A fitted model's guesses for known or invented materials

PrN [Fm-3m], (100) surface; ML-r2SCAN meta-GGA (remark: 4f levels left out); estimated band gap energy at the crystal face 0.08 eV